{"compound": "NaMgCoF6", "space_group": "P321", "method": "ML-r2SCAN+U", "μ_0M_s [T]": 0.090}